Calculated results with some random noise added

Calculations on the V_Te–H_i center in sphalerite TeZn with approximate HSE (remark: v_Te–H_i can rearrange into a lower defect; v_Te can rearrange into a lower defect) yield an E_bind (energy cost of separating the pair) for neutral defects of 2.38 eV.
Calculations on the Al_Si–Al_Si center in 3C-CSi with approximate HSE yield a double acceptor level (-/2-) above E_v of 1.3 eV.
With approximate HSE, we obtain for the N_O–W_In center in GaInO4Zn (#10) (an ordered alloy) an E_bind (energy cost of separating the pair) for neutral defects of 2.04 eV.
Calculations on the La_Hf–La_Hf center in ferroelectric orthorhombic HfO2 with approximate HSE (remark: the host may rearrange around La_Hf–La_Hf(+1)) yield a donor level (+/0) above E_v of 0.78 eV.
Calculations on C on O's site next to Y on Zr's site in HfZrO4 (Pc) (an ordered alloy) with approximate HSE (remark: the host may rearrange around C_O–Y_Zr(+3)) yield a triple donor level (3+/2+) above E_v of 2.56 eV.
With approximate HSE, we obtain for the Hf_Si–Li_i center in α-quartz O2Si (remark: the host may rearrange around Hf_Si–Li_i(-1); the host may rearrange around Li_i(-1)) an E_bind (energy cost of separating the pair) for (Hf_Si-Li_i)′ formed from Hf_Si× + Li_i′ of 0.95 eV.
Calculations on interstitial Ti (Ti_i) diffusion in bixbyite O3Sc2 (#206) (+2 charge state, unpaired electrons: 2) with approximate HSE yield a migration energy (E_m) for three-dimensional transport of 2.21 eV.
With approximate HSE, we obtain for the O_i–O_i center in alpha-Al2O3 (#167) an E_bind (energy cost of separating the pair) for (O_i-O_i)•• formed from O_i• + O_i• of 0.64 eV.